| Compound | Symmetry | Case | Functional | Result |
|---|---|---|---|---|
| Y6Al3GaSi4 | #187 | - | ML-r2SCAN | Drude plasma frequency 2.99 eV |
| Cu3GeTa2NbO11 | C2/c | (110) surface | ML-r2SCAN | surface energy 0.95 J m⁻² |